These calculated values have been blurred a little, so none is exact

Compound; Case; Method; Binding energy E_b for Fermi level in the middle of the gap (positive = bound) [eV]
m-HfO₂; nearest-neighbor Oᵢ–W_Hf pair; approximate hybrid DFT (HSE06); 1.21